Compound & Symmetry & System & Theory & Remark & Result \\
\hline
Cu2GaBS4 & I-4 & Si on Ga's site & ML-HSE06 & further charges may be stable & transition level above valence band (+1/0) 2.26 eV \\
ScMnGa2 & Cmcm & (130) surface & ML-r2SCAN & - & surface energy 1.31 J/m2 \\
Al$_2$PS$_2$ & R$\bar{3}$m & (0001) facet & ML-r2SCAN & - & surface energy 0.04 J/m2 \\
Cd2Ge2AsP3 & C2 & (100) surface & ML-r2SCAN+rVV10 & - & surface energy 0.87 J/m2 \\
InGeO & C2/m & - & ML-r2SCAN & - & electronic permittivity by r2SCAN 9.8 \\
KNbO3/NaTaO3 on NdScO3(001) & - & - & an ML model of a dielectric-dependent hybrid + SOC & this method failed a lab check & hole barrier from the first layer into the second 0.24 eV \\
beryllium aluminum chromium oxide (BeAlCrO$_4$) & P$\bar{6}$m2 & vanadium-on-Cr substitution, under the most favorable growth conditions for the defect & ML-r2SCAN with HSE06 band edges & further charges may be stable & formation energy with Fermi level in mid gap 0.64 eV \\
Na$_2$H$_4$Te$_2$O$_7$ & P$\bar{1}$ & - & ML-r2SCAN & without LO-TO splitting & highest zone-center phonon 3381 cm-1 \\